## silver indium sulfide (R3̄m, no. 166), H at an interstitial site, at the allowed chemical potentials that minimize its formation energy
ML-r²SCAN with HSE06 band edges results
remark: further charges may be stable
defect formation enthalpy with the Fermi energy at midgap: 1.02 eV

## KYS₂(101̄4)/NbIr₃(100) stack
ML-r²SCAN+rVV10 results
remark: this method failed a lab check
ideal work of separation (W_sep): 2.14 J/m2

## TaAu2 (I4/mmm)
ML-r²SCAN+rVV10 results
formation energy per atom: -0.07 eV atom⁻¹

## RbLiAlBSe₆ (P2₁/c, no. 14), Se-site vacancy, at the allowed chemical potentials that minimize its formation energy
ML-r²SCAN with HSE06 band edges results
remark: further charges may be stable
defect formation enthalpy with the Fermi energy at midgap: 0.57 eV

## Al₀.₀₆₂₅Ga₀.₉₃₇₅As₀.₅P₀.₅/In₀.₁₈₇₅Al₀.₃₇₅Ga₀.₄₃₇₅As heterojunction, strained to GaAs (001)
ML-HSE06+SOC results
remark: this method failed a lab check
band offset VBM(Al₀.₀₆₂₅Ga₀.₉₃₇₅As₀.₅P₀.₅) − VBM(In₀.₁₈₇₅Al₀.₃₇₅Ga₀.₄₃₇₅As): -0.05 eV

## Zr₃Ga(001) surface (I4̄, no. 82)
ML-r²SCAN results
surface energy γ: 1.78 J/m2

## Ca₂In₃Si₂(001) surface (C2/m, no. 12)
ML-r²SCAN results
work function Φ: 3.78 eV

## Sr₃Nb₃Al₆CuPt₃ (Cmcm, no. 63)
ML-r²SCAN results
bulk modulus B: 89 GPa

## NiSi₂(111)/monolayer HfSe₂ junction
ML-r²SCAN+rVV10 with HSE06 band edges results
remark: this method failed a lab check
n-type Schottky barrier height: 0.28 eV

## CaAg/AlGaSb₂(110)
ML-r²SCAN with HSE06 band edges results
remark: this method failed a lab check
n-type Schottky barrier height: 0.26 eV

## Al₀.₃₁₂₅Ga₀.₆₈₇₅Sb/Al₀.₆₂₅Ga₀.₃₇₅As₀.₃₇₅Sb₀.₆₂₅ heterojunction, strained to GaAs₀.₂₅Sb₀.₇₅ (001)
ML-HSE06+SOC results
remark: this method failed a lab check
band offset CBM(Al₀.₆₂₅Ga₀.₃₇₅As₀.₃₇₅Sb₀.₆₂₅) − CBM(Al₀.₃₁₂₅Ga₀.₆₈₇₅Sb): 0.00 eV

## SrMg₆Zn₂ (P4/mmm, no. 123)
ML-r²SCAN+rVV10 results
formation energy per atom: -0.09 eV atom⁻¹